{"formula": "Si14Ni2Mo7Pt", "sg": "P-6m2", "xc": "ML-r2SCAN", "formation enthalpy [eV/atom]": -0.40}